Machine-learning estimates, not calculations

Formula & Functional & Remark & W$_{sep}$ [J m⁻²] \\
\hline
In(001) covered by hexagonal Co(10-11) & ML-estimated r2SCAN+rVV10 & - & 2.32 \\
YOF(0001) covered by Bi(01-15) & ML-estimated r2SCAN+rVV10 & this method failed a lab check: work of separation & 0.19 \\
CoSn$_{2}$(110) covered by Ti$_{8}$C$_{5}$(0001) & ML-estimated r2SCAN+rVV10 & - & 3.46 \\
Im-3m Fe(100) on I4/mmm Ba3In2O6(001) & ML-estimated r2SCAN+rVV10 & this method failed a lab check: work of separation & 0.84 \\